Approximate values: calculated results with some random noise added.

In approximate HSE06 + SOC, the segregation energy ΔE$_{seg}$ vs. bulk associated with Sb for Ge in plane 4 (site 3, with 1 Ge and 3 Si as neighbours) at a contact of amorphous Ti0.50(Si,Ge)0.50 on Si0.5Ge0.5, sample 2 is about -0.64 eV.
Approximate r2SCAN (VASP, relaxed) puts the segregation energy ΔE$_{seg}$ vs. bulk for Sb in a void on the film side of the a-Ti$_{0.50}$(Si,Ge)0.50/Si$_{0.5}$Ge$_{0.5}$ interface (sample 21, site 1, coordinated by 3 Ti, 4 Ge and 4 Si) at about -0.4 eV.
This section concerns substitutional As on Si site 1 (4 Ti and 1 Si neighbors) in the film of the amorphous Ti$_{0.50}$Si$_{0.50}$/Si contact (sample 1), whose segregation energy ΔE$_{seg}$ vs. bulk in approximate r2SCAN (Ansatz, on VASP's structure, k points: 4) is about -1.09 eV.
Question: For substitutional Sb on Si site 4 (7 Ti and 3 Si neighbors) in the film of the amorphous Ti$_{0.50}$Si$_{0.50}$/Si contact (sample 3), what is the segregation energy ΔE$_{seg}$ vs. bulk in approximate r2SCAN (VASP, relaxed, k points: 4, spin orbit: False)? Answer: 0.43 eV.
If you need the segregation energy ΔE$_{seg}$ vs. bulk for substitutional Sb on Si site 2 of plane 4, with 4 Si nearest neighbors, in sample 1 of an amorphous Hf$_{0.50}$Si$_{0.50}$ contact to Si, approximate r2SCAN (VASP, relaxed) gives about -0.2 eV.
With exchange and correlation described by approximate HSE06 + SOC, the segregation energy ΔE$_{seg}$ vs. bulk for Sn_Ge on the film side of the a-Ti$_{0.33}$(Si,Ge)0.67/Si$_{0.5}$Ge$_{0.5}$ contact (sample 4, site 4, neighbors: 2 Ti + 3 Ge + 1 Si) is -0.51 eV.
In this work, the segregation energy ΔE$_{seg}$ vs. bulk for substitutional Sb on Si site 13 (5 Ti and 4 Si neighbors) in the film of the amorphous Ti$_{0.33}$Si$_{0.67}$/Si contact (sample 4) at the approximate r2SCAN (Ansatz, on VASP's structure, k points: 4) level is about 0.6 eV.
The table lists the approximate HSE06 + SOC segregation energy ΔE$_{seg}$ vs. bulk for B for Si in plane 3 (site 5, with 4 Si as neighbours) at a contact of amorphous Ti0.50Si0.50 on Si, wide sample 6 as about -0.82 eV.
The segregation energy ΔE$_{seg}$ vs. bulk obtained with approximate HSE06 + SOC for P for Ge in the film (site 9, with 9 Ti as neighbours) at a contact of amorphous Ti0.62(Si,Ge)0.38 on Si0.5Ge0.5, sample 1 is about -1.92 eV.
Result for As for Si in plane 2 (site 1, with 3 Ge and 1 Si as neighbours) at a contact of amorphous Ni0.50(Si,Ge)0.50 on Si0.5Ge0.5, sample 4, approximate HSE06 + SOC level, segregation energy ΔE$_{seg}$ vs. bulk: about -1.4 eV.
Going by approximate r2SCAN (VASP, unrelaxed, k points: 4), the segregation energy ΔE$_{seg}$ vs. bulk for the arsenic dopant replacing silicon at site 1 of plane 1, next to 3 Ti, 2 Ge and 1 Si atoms, at the interface between Si$_{0.5}$Ge$_{0.5}$ and amorphous Ti$_{0.62}$(Si,Ge)0.38 (sample 3) should be about -1.25 eV.
For B_Si at the a-Ti$_{0.50}$(Si,Ge)0.50/Si$_{0.5}$Ge$_{0.5}$ contact (sample 6, plane 3, site 1, neighbours: 2 Ge, 2 Si), the approximate r2SCAN (VASP, relaxed, k points: 4) segregation energy ΔE$_{seg}$ vs. bulk is -0.41 eV.
